Surrogate-model predictions

With ML-estimated HSE06, we obtain for the nearest-neighbour pair of substitutional Se on the O site and the Cu interstitial in m-HfO2 a binding energy (positive if they attract) (between neutral defects) of 0.7 eV.